Read every value below as a machine-learned estimate of what the stated method would give, not as a calculation or measurement. Some random noise has been added.

We consider a vacancy decorated with four Bi on adjacent substitutional sites in Si, for which the ML-HSE06 total binding energy (fully separated minus clustered, neutral charge states throughout) is 6.97 eV.
We consider a layer of TiAl(101) on a substrate of baddeleyite-type HfO2(111) with Mn at a dose of 8.2e14 cm^-2 sandwiched between them (remark: this method failed a lab check: a work of adhesion's change between two substrates), for which the ML-r2SCAN+rVV10 relaxed work of separation is 2.01 J/m2.
The ML-r2SCAN relaxed work of adhesion for Pb(111) in contact with baddeleyite-type ZrO2(-111) across an interface containing 12.8 atoms of S per square nanometre (remark: not checked against measurements) is 0.2 J/m2.
We report the ML-r2SCAN interfacial work of separation for Cu3Au(111) in contact with SrO(001) (rock salt structure) across an interface containing F at a coverage of 0.15 ML (remark: not checked against measurements) as about 0.47 J/m².
Result for SiGe, ordered as zinc blende (the real alloy is random) containing substitutional In on the Ge site and S at a site normally held by Ge as nearest neighbours, ML-HSE06 level, defect binding energy (pair and separate parts all uncharged, positive means bound): about 1.4 eV.
Result for a film of V(110) on YOF(0001) (rhombohedral oxyfluoride structure) with an amount of O equivalent to 1/4 ML at the interface (remark: not checked against measurements), ML-r2SCAN level, interfacial work of separation: 0.7 J/m².
ML-r2SCAN puts the minimum segregation energy (interface minus semiconductor interior, at the most favourable site) for the F interstitial where Zr5Ge3 meets Si(111) (remark: an idealized interface) at -2.3 eV.
For a single C3BV defect in Si (remark: all defects neutral), the ML-HSE06 total binding energy is 2.53 eV.
Evaluating the segregation energy (energy change on moving the dopant from inside the semiconductor to its most stable interface site) for an interstitial Au atom at the interface that SiGe(001) forms with Pd3Pb (remark: an idealized interface) with ML-r2SCAN gives -2.5 eV.
With the ML-r2SCAN functional, the solute segregation energy (energy with the dopant at its preferred interface site less that with it in the semiconductor) for substitutional Si on the Ge site at the plane of contact between Er5Si3 and Ge(001) (remark: an idealized interface) works out to about 0.15 eV.
Q: What is the ML-r2SCAN solute segregation energy (energy with the dopant at its preferred interface site less that with it in the semiconductor) for the Mn interstitial at the interface of LaSi on Ge(001) (remark: an idealized interface)? A: -2.35 eV.
